Machine-learning estimates, not calculations

[ML-estimated r²SCAN+rVV10] P6/mmm BaAg5(11-21) on P63/mmc Mg(10-10): work of interfacial separation = 1.48 J m-2
[ML-estimated r²SCAN+rVV10] TiN (100) (Fm-3m) deposited on RbMnF3 (100) (Pm-3m) (remark: this method failed a lab check: work of separation): work of interfacial separation = 1.85 J m-2
[ML-estimated r²SCAN+rVV10] P-6m2 MoP(10-10) on I4/mcm Zr2Ni(110): work of interfacial separation = 4.02 J m-2
[ML-estimated r²SCAN+rVV10] MgAg (110) (Pm-3m) deposited on NbB (010) (Cmcm): work of interfacial separation = 2.76 J m-2
[ML-estimated r²SCAN+rVV10] Nb2GaC (0001) (P6_3/mmc) deposited on MgRh2O4 (111) (Fd-3m) (remark: this method failed a lab check: work of separation): work of interfacial separation = 4.13 J m-2
[ML-estimated r²SCAN+rVV10] Ti2GaC (0001) (P6_3/mmc) deposited on NdMg2 (100) (Fd-3m): work of interfacial separation = 2.84 J m-2
[ML-estimated r²SCAN+rVV10] PdGa (110) (P2_13) deposited on Ag (110) (Fm-3m): work of interfacial separation = 2.29 J m-2
[ML-estimated r²SCAN+rVV10] Mo (111) (Im-3m) deposited on NbP (103) (I4_1md): work of interfacial separation = 3.59 J m-2